Predictions of a model fitted to DFT for possibly hypothetical materials

Calculations on BaInGaO$_4$ (I$\bar{4}$, no. 82) with ML-r2SCAN yield an effective mass of electrons of 0.40 mₑ. Calculations on AcGa2SiHI9Cl (R3m) with ML-r²SCAN+rVV10 yield an effective mass of electrons of 0.66 mₑ. With ML-r²SCAN+rVV10, we obtain for SrHgO$_2$ (R$\bar{3}$m, no. 166) an effective mass of electrons of 0.68 mₑ. Calculations on Bi$_2$CoSnO$_6$ (R$\bar{3}$m, no. 166) with ML-r²SCAN+U yield an effective mass of electrons of 0.71 mₑ. With ML-r2SCAN, we obtain for SbOSe (I4/mmm) an effective mass of electrons of 0.274 mₑ. With ML-r²SCAN+rVV10, we obtain for Si$_{11}$H$_{21}$FO$_7$ (P2$_1$, no. 4) an effective mass of electrons of 3.7 mₑ. With ML-r²SCAN+rVV10, we obtain for Al16O23 (P1) an effective mass of electrons of 1.11 mₑ. With ML-r2SCAN, we obtain for Na$_6$HfGa$_6$RuO$_{16}$ (P2/m, no. 10) an effective mass of electrons of 5.4 mₑ. With ML-r²SCAN+rVV10, we obtain for N$_{10}$H$_{18}$P$_2$Hg (C2/c, no. 15) an effective mass of electrons of 0.77 mₑ. With ML-r2SCAN, we obtain for KHPO$_3$F (P2$_1$, no. 4) an effective mass of electrons of 0.55 mₑ. With ML-r2SCAN, we obtain for LiAl$_3$As$_2$Te$_2$ (P$\bar{4}$m2, no. 115) an effective mass of electrons of 0.41 mₑ. With ML-r²SCAN+rVV10, we obtain for SrLaLiS$_3$ (Cmcm, no. 63) an effective mass of electrons of 0.63 mₑ.